Estimates for ideal, clean interfaces

| Crystal | Theory | Remark | Result |
|---|---|---|---|
| film of fcc Th(111) on orthorhombic V₆Si₅(011) | surrogate r²SCAN+rVV10 | - | separation work 2.97 J/m^2 |
| film of B2 PrMg(100) on cubic ZrIr₃(100) | surrogate r²SCAN+rVV10 | - | separation work 4.52 J/m^2 |
| film of hexagonal NdGa₂(10-12) on cubic PbTiO₃(110) | surrogate r²SCAN+rVV10 | this method failed a lab check: work of separation | separation work 2.17 J/m^2 |
| film of monoclinic BaBiO₃(111) on spinel ZnRh₂O₄(110) | surrogate r²SCAN+rVV10 | - | separation work 2.39 J/m^2 |
| Co(0001)/SnO2-terminated BaSnO₃(001) (cubic perovskite structure) stack | surrogate r²SCAN+rVV10 | this method failed a lab check: a work of adhesion's change between two substrates | ideal work of separation (W_sep) 1.96 J/m^2 |
| Pnma Sr2Si(001) on P4/nmm NdOCl(001) | surrogate r²SCAN+rVV10 | - | separation work 0.46 J/m^2 |
| film of hexagonal Zr₅Al₃C(10-10) on tetragonal CuInSe₂(110) | surrogate r²SCAN+rVV10 | this method failed a lab check: work of separation | separation work 2.06 J/m^2 |
| I-42m V3S(101) on R-3m B6O(10-11) | surrogate r²SCAN+rVV10 | this method failed a lab check: work of separation | separation work 3.27 J/m^2 |